Machine-learning estimates, not calculations

ML-r2SCAN+rVV10 run on Pm-3m PrCd(100) on Cmc21 Si2N2O(110) (remark: this method failed a lab check: work of separation) finished: work of separation = 2.56 J/m²
ML-r2SCAN+rVV10 run on fcc Au(110) on top of trigonal Ta2C(01-11) finished: work of separation = 2.94 J/m²
ML-r2SCAN+rVV10 run on P6/mmm ScB2(10-11) on Fd-3m SrPd2(110) finished: work of separation = 2.72 J/m²
ML-r2SCAN+rVV10 run on orthorhombic Ba2ZnBi2(110) on top of cubic SrF2(111) finished: work of separation = 0.25 J/m²
ML-r2SCAN+rVV10 run on P63/mmc Co(0001) on I4/mmm Gd2BiO2(103) finished: work of separation = 2.11 J/m²
ML-r2SCAN+rVV10 run on Pnma NiSi(001) on Cmcm CsCuO(100) (remark: this method failed a lab check: work of separation) finished: work of separation = 1.48 J/m²
ML-r2SCAN+rVV10 run on orthorhombic CsCuO(110) on top of trigonal CaI2(0001) finished: work of separation = 0.16 J/m²
ML-r2SCAN+rVV10 run on monoclinic TaAs2(10-1) on top of cubic SrMg(100) finished: work of separation = 2.03 J/m²
ML-r2SCAN+rVV10 run on Fm-3m RbH(110) on F-43m AlAs(110) finished: work of separation = 1.22 J/m²
ML-r2SCAN+rVV10 run on bcc Nb(110) on top of fcc Au(111) finished: work of separation = 3.78 J/m²
ML-r2SCAN+rVV10 run on β′-TaRu(111) on top of rhombohedral NaScO2(10-14) (remark: this method failed a lab check: work of separation) finished: work of separation = 1.4 J/m²
ML-r2SCAN+rVV10 run on P63/mmc LaSeF(10-10) on Fddd SrN6(011) finished: work of separation = 0.46 J/m²
ML-r2SCAN+rVV10 run on Pnma ScAlO3(110) on R-3c TeO3(10-11) finished: work of separation = 2.65 J/m²
ML-r2SCAN+rVV10 run on WC-type MoP(10-10) on top of trigonal ZrS2(0001) (remark: this method failed a lab check: work of separation) finished: work of separation = 0.44 J/m²
ML-r2SCAN+rVV10 run on cubic Nb3Sn(110) on top of cubic RhSi(110) finished: work of separation = 4.49 J/m²
ML-r2SCAN+rVV10 run on cubic RbCl(100) on top of rhombohedral BaSnF6(10-10) finished: work of separation = 0.26 J/m²
ML-r2SCAN+rVV10 run on cubic Fe(110) on top of cubic YMg(100) finished: work of separation = 3.12 J/m²
ML-r2SCAN+rVV10 run on tetragonal TaO2(110) on top of hexagonal TaB2(10-11) finished: work of separation = 1.54 J/m²
ML-r2SCAN+rVV10 run on rhombohedral As(0001) on top of hexagonal Hf(10-11) finished: work of separation = 2.63 J/m²
ML-r2SCAN+rVV10 run on monoclinic Bi2O3(010) on top of cubic AgBr(100) finished: work of separation = 0.4 J/m²
ML-r2SCAN+rVV10 run on Fd-3m ScNi2(110) on P63/mmc Hf(0001) finished: work of separation = 4.36 J/m²
ML-r2SCAN+rVV10 run on P-62m Pt2Ge(10-10) on Pnma Na2S5(011) (remark: this method failed a lab check: work of separation) finished: work of separation = 1.04 J/m²
ML-r2SCAN+rVV10 run on CuPd(110) on Sr-ended SrHfO3(010) (orthorhombic perovskite structure) (remark: this method failed a lab check: a work of adhesion's change between two substrates) finished: work of separation = 1.14 J/m²
ML-r2SCAN+rVV10 run on CsCl-type PrCd(111) on top of trigonal SiO2(10-10) (remark: this method failed a lab check: work of separation) finished: work of separation = 2.97 J/m²